compound  space group  theory  result
orthorhombic Sn21P7RhS11  Cmcm  ML-r2SCAN+rVV10  plasma frequency 1.23 eV
tetragonal SrPdIn2Ru  I4mm  ML-r2SCAN  plasma frequency 3.75 eV
cubic Ti3Fe  Pm-3n  ML-r2SCAN  plasma frequency 2.74 eV
tetragonal Ba2Cu4Zn3Sn  I4/mmm  ML-r2SCAN  plasma frequency 3.98 eV
orthorhombic La3Al2Si3  Cmcm  ML-r2SCAN  plasma frequency 2.39 eV
trigonal In2WSb3O12  P312  ML-r2SCAN+rVV10, from the Fermi surface  mean plasma frequency 2.12 eV
tetragonal La2Ni4Ga3Si  P-4m2  ML-r2SCAN  plasma frequency 3.95 eV
cubic B4Zn7Si6  Im-3m  ML-r2SCAN  plasma frequency 3.93 eV
Sc15Ta3Al3Ru  Cmmm  ML-r2SCAN  plasma frequency 1.63 eV
Sr3Zr4Si2Ag12P12  R-3m  ML-r2SCAN  plasma frequency 1.94 eV
Mg13Zn2Ag2Au12  P-6c2  ML-r2SCAN  plasma frequency 6.15 eV
monoclinic Ta2Ni3Pd4  C2/m  ML-r2SCAN  plasma frequency 3.19 eV
MoNi2B2  Cmc21  ML-r2SCAN  plasma frequency 3.22 eV
tetragonal Nb4GeB  P4/mcc  ML-r2SCAN  plasma frequency 3.61 eV
monoclinic Ca2CrRhO6  P2_1/c  ML-r2SCAN+U  plasma frequency 1.38 eV
trigonal HfMn6Ni2Ir2C2  P-3m1  ML-r2SCAN  plasma frequency 2.13 eV
tetragonal RbLa2Au4  I4/mmm  ML-r2SCAN  plasma frequency 3.41 eV
tetragonal Cu4ScSe4  I-42m  ML-r2SCAN  plasma frequency 2.23 eV
Hf2Ni2Al  P4/mbm  ML-r2SCAN  plasma frequency 4.02 eV
SiPt9Zn2  R-3m  ML-r2SCAN  plasma frequency 4.45 eV
monoclinic CaPt2Ir2  C2/m  ML-r2SCAN  plasma frequency 3.55 eV
hexagonal Zr2GeSb  P6_3/mmc  ML-r2SCAN  plasma frequency 3.50 eV
La2AuGa10  P3121  ML-r2SCAN  plasma frequency 3.46 eV
orthorhombic Ca5La8Ga3Cu2Pt2  Pmmm  ML-r2SCAN  plasma frequency 1.95 eV
monoclinic Co3Sr7P4  C2/m  ML-r2SCAN  plasma frequency 1.06 eV
cubic CaAuSn  F-43m  ML-r2SCAN  plasma frequency 4.87 eV
orthorhombic FeIn14Cu  Amm2  ML-r2SCAN  plasma frequency 4.71 eV
tetragonal Ca5Ti2Nb4Ir13  I4/mmm  ML-r2SCAN  plasma frequency 3.42 eV
hexagonal Cs6SiS4  P6_3mc  ML-r2SCAN  plasma frequency 0.62 eV
monoclinic Sr4RhAg2  C2/m  ML-r2SCAN  plasma frequency 2.79 eV
ScRu4P2  P42/mnm  ML-r2SCAN, from the Fermi surface  mean plasma frequency 3.24 eV
cubic SmCu2In  Fm-3m  ML-r2SCAN  plasma frequency 4.72 eV